Surrogate-model predictions

## BiGaO3 (100)/Ca2Si (001) interface
ML-predicted r²SCAN+rVV10 results
work of separation: 1.54 J/m²

## SrPd2 (100)/SrSe (100) interface
ML-predicted r²SCAN+rVV10 results
remark: this method failed a lab check: work of separation
work of separation: 0.97 J/m²

## AlB2 (0001)/B6P (10-11) interface
ML-predicted r²SCAN+rVV10 results
remark: this method failed a lab check: work of separation
work of separation: 3.28 J/m²

## ZrSiSe (001)/PdSe2 (001) interface
ML-predicted r²SCAN+rVV10 results
remark: this method failed a lab check: work of separation
work of separation: 0.27 J/m²

## Pm-3m NdCd(110) on I-4 Zr3Te(100)
ML-predicted r²SCAN+rVV10 results
work of separation: 2.26 J/m²

## Cmc21 Cs2Se3(110) on Fd-3m Ge(100)
ML-predicted r²SCAN+rVV10 results
work of separation: 0.69 J/m²

## Ta2B (001)/A15 W (100) interface
ML-predicted r²SCAN+rVV10 results
work of separation: 6.24 J/m²

## Zr2Si (211)/cubic GeTe (111) interface
ML-predicted r²SCAN+rVV10 results
remark: this method failed a lab check: work of separation
work of separation: 1.93 J/m²

## ZnGeN2 (100)/CaWO4 (101) interface
ML-predicted r²SCAN+rVV10 results
work of separation: 1.09 J/m²

## Li2ZrF6 (10-10)/Ca2Sn (100) interface
ML-predicted r²SCAN+rVV10 results
work of separation: 0.65 J/m²

## TiSi-terminated Ti5Si3 (0001)–Pt (001) interface
ML-predicted r²SCAN+rVV10 results
remark: this method has passed no lab check, and failed one on pairs that react
work of separation: 5 J/m²

## B13C2 (01-12)/NiSb2 (010) interface
ML-predicted r²SCAN+rVV10 results
work of separation: 2.45 J/m²

## LuMg (110)/cubic ZnS (110) interface
ML-predicted r²SCAN+rVV10 results
remark: this method failed a lab check: work of separation
work of separation: 2.13 J/m²

## R32 Ni3S2(10-11) on P63mc BeO(10-10)
ML-predicted r²SCAN+rVV10 results
remark: this method failed a lab check: work of separation
work of separation: 0.54 J/m²

## Ta3AlC2 (0001)/Co2MnSi (111) interface
ML-predicted r²SCAN+rVV10 results
work of separation: 5.09 J/m²

## P6/mmm YSi2(10-10) on P63/mmc NiSb(10-11)
ML-predicted r²SCAN+rVV10 results
work of separation: 2.66 J/m²

## Ba3In2O6 (001)/Cu3TaTe4 (100) interface
ML-predicted r²SCAN+rVV10 results
work of separation: 0.74 J/m²

## Zr3Al3C5 (0001)/Nb (110) interface
ML-predicted r²SCAN+rVV10 results
work of separation: 3.14 J/m²

## PbS (110)/Cu2ZnSiTe4 (110) interface
ML-predicted r²SCAN+rVV10 results
work of separation: 0.72 J/m²

## In (110)/ZnIn2Te4 (001) interface
ML-predicted r²SCAN+rVV10 results
remark: this method failed a lab check: work of separation
work of separation: 0.89 J/m²

## TaAs2 (10-1)/Nb (100) interface
ML-predicted r²SCAN+rVV10 results
work of separation: 3.41 J/m²

## Mo3Ge (100)/Ni3Ge (110) interface
ML-predicted r²SCAN+rVV10 results
work of separation: 5.12 J/m²

## Ru5Si3 (100)/Cd (0001) interface
ML-predicted r²SCAN+rVV10 results
work of separation: 2.38 J/m²

## Sr2TiO4 (001)–TiAl (101) interface
ML-predicted r²SCAN+rVV10 results
remark: this method failed a lab check: a work of adhesion's change between two substrates
work of separation: 1.26 J/m²

## Hf3Ge (110)/Cu3Au (110) interface
ML-predicted r²SCAN+rVV10 results
work of separation: 4.08 J/m²

## Ru (10-10)/HfSiO4 (101) interface
ML-predicted r²SCAN+rVV10 results
remark: this method failed a lab check: work of separation
work of separation: 1.71 J/m²

## P4132 Ta3Al2C(100) on P-3m1 Zr5Te6(11-20)
ML-predicted r²SCAN+rVV10 results
work of separation: 3.44 J/m²

## V3B2 (110)/SrF2 (110) interface
ML-predicted r²SCAN+rVV10 results
remark: this method failed a lab check: work of separation
work of separation: 1.21 J/m²

## Ti2C (110)/Ir (110) interface
ML-predicted r²SCAN+rVV10 results
work of separation: 5.75 J/m²

## Fm-3m Co2FeAl(100) on I4/mcm Hf2Si(211)
ML-predicted r²SCAN+rVV10 results
work of separation: 4.19 J/m²

## In (110)/NbB (010) interface
ML-predicted r²SCAN+rVV10 results
work of separation: 3.47 J/m²

## TiAl (110)/Hf3Ge2 (110) interface
ML-predicted r²SCAN+rVV10 results
work of separation: 3.23 J/m²